Estimates, from a fitted model

Columns: ML-estimated band gap [eV]; ML-estimated atomic volume [Å³]
Cu1.4Ag0.6ZnSnS4 | 1.5, 21
BrNiO₆S₂Sm | 3.5, 15.4
Sr0.92Ge0.08LuCuSe3 | 2.0, 23
AlGaS₄Zn | 3.9, 21
orthorhombic CdSe₃Zn₂ [Cmc2₁] | 2.3, 24
rhombohedral KSe₂Y [R3̄m] | 3.3, 29
cubic GaSb₂Te [Im3̄] | 0.44, 30
GdIn₆KNd₂S₁₄ | 1.8, 23
PtSSe | 0.9, 19.3
Si₀.₈₅Ge₀.₁₅P₂ | 1.7, 18.1
O₁₁Ta₂Tl₄ | 2.4, 13.0
GdPrSe₃ | 1.5, 26
Cs₂O₃Pt | 1.7, 22
In₃As₁.₆₅P₁.₃₅ | 0.8, 27
Rb2Pd0.9Rh0.1C2 | 2.6, 27
Lu₀.₆₆Dy₀.₃₄VO₄ | 3.6, 13.1